Formula  Method  Remark  ΔEf [eV atom⁻¹]
a-InGeSeS (atomic ratio In:Ge:Se:S = 22:22:3:53)  ML-r2SCAN+rVV10  a learned potential made the glass  -0.4
a-Ge21.9Ta9.8O68.3  ML-r2SCAN+rVV10  a learned potential made the glass  -2.2
amorphous Al51Hf25P24 oxide  ML-r2SCAN+rVV10  a learned potential made the glass  -3.2
a-Zn17Sn14.6In8.9O59.5  ML-r2SCAN+rVV10  a learned potential made the glass  -1.7
a-Sn25.5In5.7W2.3O66.5  ML-r2SCAN+rVV10  a learned potential made the glass  -1.8
a-Hf28.3Si5.9Al5.1O30.4N30.4  ML-r2SCAN+rVV10  a learned potential made the glass  -2.5
a-B16.3In15.9Li6.3Sn3.3O58.2  ML-r2SCAN+rVV10  a learned potential made the glass  -2.2
amorphous In64Si23Zn13 oxide  ML-r2SCAN+rVV10  a learned potential made the glass  -2.1
a-Hf27.3Zr4.3Si1.7O66.7  ML-r2SCAN+rVV10  a learned potential made the glass  -3.7
a-BiBaSbSe (atomic ratio Bi:Ba:Sb:Se = 27:21:13:39)  ML-r2SCAN+rVV10  a learned potential made the glass  -0.7
a-MgTaN (atomic ratio Mg:Ta:N = 36:19:45)  ML-r2SCAN meta-GGA  a learned potential made the glass  -1.1
a-Si16Al12.8Hf6.7O64.5  ML-r2SCAN+rVV10  a learned potential made the glass  -3.2
FeCoP metallic glass (atomic ratio Fe:Co:P = 42:33:25)  ML-r2SCAN meta-GGA  a learned potential made the glass  -0.2
a-SiN:H (41 at.% Si, 11 at.% N and 48 at.% H, mass density 2.176 g cm⁻³)  ML-r2SCAN+rVV10  a learned potential made the glass  0.0
a-Al28.9La8.2Y6O40.9N15.9  ML-r2SCAN+rVV10  a learned potential made the glass  -2.8
CoNbBP metallic glass (atomic ratio Co:Nb:B:P = 54:16:8:22)  ML-r2SCAN meta-GGA  a learned potential made the glass  -0.3
a-B17.6Y17.6Al4.8O60  ML-r2SCAN+rVV10  a learned potential made the glass  -3.3
a-Zn16.3Si12Ge10.5O61.2  ML-r2SCAN+rVV10  a learned potential made the glass  -2.1
a-Zn39.5Ge7O53.5  ML-r2SCAN+rVV10  a learned potential made the glass  -1.6
a-GeTeSe (atomic ratio Ge:Te:Se = 56:27:17)  ML-r2SCAN+rVV10  a learned potential made the glass  0.0
WCoLa metallic glass (atomic ratio W:Co:La = 64:19:17)  ML-r2SCAN meta-GGA  a learned potential made the glass  0.4
a-GeSbTeS (atomic ratio Ge:Sb:Te:S = 22:18:22:38)  ML-r2SCAN+rVV10  a learned potential made the glass  -0.1
a-Ga19.4Hf9.5La9.1O61.9  ML-r2SCAN+rVV10  a learned potential made the glass  -2.9
a-CoAlH (atomic ratio Co:Al:H = 47:18:35, mass density 2.374 g cm⁻³)  ML-r2SCAN+rVV10  a learned potential made the glass  0.1